Estimates, from a fitted model

Columns: ML-estimated energy of formation [eV atom⁻¹]; ML-estimated polycrystalline bulk modulus [gigapascals]
FeTl<sub>2</sub>GeSe<sub>4</sub> is -0.40 27.7
CrCu<sub>3</sub>Se<sub>3</sub> (chromium copper selenide) is -0.36 61
CsBrO<sub>2</sub>F<sub>2</sub> [Pca2<sub>1</sub>] is -1.18 12.7
SnW is 0.15 153
samarium pyrogermanate is -2.91 139
PtSe (platinum selenide) [R-3m] is -0.30 92
Sb<sub>5</sub>O<sub>9</sub> is -1.54 84
Bi25ZnO39 [I23] is -1.25 62